At the ML-r²SCAN, quasi-harmonic to first order level, Ca2LaB6Ir2Pt4Rh3 (R3m) shows a r²SCAN orientation-averaged coefficient of linear thermal expansion at 300 K of 7 ×10⁻⁶ K⁻¹.

At the ML-r2SCAN level, Ta7As8Pd (P-3) shows a direction-averaged coefficient of linear thermal expansion (CLTE) at 300 K of 8 ×10⁻⁶ K⁻¹.

At the ML-r²SCAN, quasi-harmonic to first order level, Ca2OCl2 (P21/c) shows a r²SCAN orientation-averaged coefficient of linear thermal expansion at 300 K of 18 ×10⁻⁶ K⁻¹.

At the ML-r²SCAN+rVV10, quasi-harmonic to first order level, the magnesium cadmium zinc oxide MgCdZnO3 (P21/m) shows a r²SCAN orientation-averaged coefficient of linear thermal expansion at 300 K of 9 ×10⁻⁶ K⁻¹.

At the ML-r2SCAN level, V3SnP3RuS3O15 (Pnma) shows a direction-averaged coefficient of linear thermal expansion (CLTE) at 300 K of 7 ×10⁻⁶ K⁻¹.

According to ML-r2SCAN, barium tetragermanate (P321) has a direction-averaged coefficient of linear thermal expansion (CLTE) at 300 K of 5 ×10⁻⁶ K⁻¹.

At the ML-r2SCAN level, Ta4BeAl intermetallic (I422) shows a direction-averaged coefficient of linear thermal expansion (CLTE) at 300 K of 6 ×10⁻⁶ K⁻¹.

According to ML-r2SCAN, Y2Rh12P7 (P-3) has a direction-averaged coefficient of linear thermal expansion (CLTE) at 300 K of 10 ×10⁻⁶ K⁻¹.